Values estimated by a neural network for possibly hypothetical materials (not calculations)

amorphous Nb81Ta11Si8 oxide by ML-r²SCAN (remark: a learned potential made the glass) → ε(0) 20.8
Mg₃N₄Ru in Pmn2₁ by ML-r²SCAN → intraband plasma frequency 0.81 eV